formula, functional, remark, conduction band offset ΔEc (positive if lower in the first layer) [eV]
"SrZrO3/KTaO3 heterojunction, strained to BiScO3 (001)", an ML model of a dielectric-dependent hybrid + spin-orbit coupling, this method failed a lab check, -1.86